ML-r2SCAN predicts that Zr3Pd2FeAl3 in R3 has a reflectivity at 450 nm of 51.8 %.

ML-r2SCAN predicts that BaLaCo10 in Pmmm has a reflectivity at 450 nm of 55.7 %.

ML-r2SCAN predicts that HgAu4Al3 in I4/mmm has a reflectivity at 450 nm of 77.9 %.

ML-r2SCAN predicts that Y2IrZn3In2 in P3m1 has a reflectivity at 450 nm of 49.3 %.

ML-r2SCAN gives O2Pt3InAl4 in P-4m2 a reflectivity at 450 nm of 43.0 %.

ML-r2SCAN predicts that Ti3Si52Ir21 in Immm has a reflectivity at 450 nm of 43.8 %.

ML-r2SCAN predicts that ZnCu10Ni4Ag in R-3 has a reflectivity at 450 nm of 58.1 %.

ML-r2SCAN predicts that DyIrAl4 in Cmcm has a reflectivity at 450 nm of 54.4 %.